Surrogate-model predictions

1. MoSi₂ (001)/Ni₃C (101̄4) interface: estimated r2SCAN+rVV10 work of separation (WoS) 4.76 J/m²